Estimates, from a fitted model

# ML-estimated lattice constant a [Å]; ML-estimated bulk modulus [GPa]; ML-estimated point of fusion [K]
BeInAgAs2 (P-3m1), 4.15, 64, 1100
Bi₅Ca₄Sr₅ (P4nc), 6.07, 34.5, 1600
Gd2GaAsS7 (Fd-3m), 10.2, 55, 1300
Rh₄MnPSi₂ (I4/mcm), 6.14, 201, 1600
TbSbRh (P6₃mc), 6.26, 108, 1800
Ba2FeMo0.29W0.71O6 (Fm-3m), 8.0, 139, 1900
Sm₂C₀.₉₈Tl₀.₀₂Br₂ (P-3m1), 4.01, 36.2, 1500
LuMnPO (P4/nmm), 3.84, 93, 1800
NaHoSn (P6₃mc), 6.19, 47.7, 1400
Hf0.123Ti0.697Ta0.1P1.08 (P4/mmm), 4.31, 141, 1900
P₃Br₆F (Pa-3), 11.4, 8.2, 300
Sm₂RhGe₃ (P-62c), 8.4, 93, 1600
Pr1.8Nd1.2Ni0.5SiS7 (P63), 10.2, 65, 1600
ZnPrSn (P6₃mc), 4.51, 63, 1500
BaPd₂S₃ (P4₁2₁2), 7.2, 53, 1300
Ru5CdS (P4/mmm), 4.05, 207, 1600